SnPN3(100) surface [P21]
functional: ML-r2SCAN
surface energy: 1.10 J/m2